Surrogate-model predictions

Crystal	Theory	Remark	Ideal work of separation [J m-2]
Fm-3m GdSb(100) on Pnma NiSi(001)	ML-predicted r²SCAN+rVV10	-	1.8
hexagonal BaAl2O4(0001) with a monoclinic HfS3(001) overlayer	ML-predicted r²SCAN+rVV10	-	0.39
orthorhombic YF3(010) with a cubic Ir3Ge7(110) overlayer	ML-predicted r²SCAN+rVV10	this method failed a lab check: work of separation	0.52
trigonal Li2CeP2(0001) with a cubic C(110) overlayer	ML-predicted r²SCAN+rVV10	-	1.02
trigonal CaMg2N2(0001) with an orthorhombic GeS(100) overlayer	ML-predicted r²SCAN+rVV10	-	0.62
Pnma NiGe(001) on Fm-3m Co(100)	ML-predicted r²SCAN+rVV10	-	3.46
trigonal Er2O2Se(0001) with a rhombohedral RbTbSe2(10-11) overlayer	ML-predicted r²SCAN+rVV10	-	0.32
HfO2(110) (Pca21) with a cubic CdS(110) overlayer	ML-predicted r²SCAN+rVV10	-	0.98
R-3m CuCrO2(01-12) on Fm-3m CaSe(100)	ML-predicted r²SCAN+rVV10	-	0.63
Pm-3m NbRh3(110) on I41/amd MoB(001)	ML-predicted r²SCAN+rVV10	-	4.78
Pm-3m BaMoO3(110) on Pnma YScO3(001)	ML-predicted r²SCAN+rVV10	this method failed a lab check: work of separation	2.87
hexagonal AlB2(10-11) with a trigonal Ti2O(0001) overlayer	ML-predicted r²SCAN+rVV10	-	4.75
cubic ZnTe(110) with a cubic AuZn(110) overlayer	ML-predicted r²SCAN+rVV10	this method failed a lab check: work of separation	0.78
Pm-3m TiRu(110) on I4/mcm CsN3(100)	ML-predicted r²SCAN+rVV10	this method failed a lab check: work of separation	1.26
tetragonal In(110) with an orthorhombic SrSn(010) overlayer	ML-predicted r²SCAN+rVV10	-	0.91
cubic Co(110) with an orthorhombic V6Si5(010) overlayer	ML-predicted r²SCAN+rVV10	-	4.62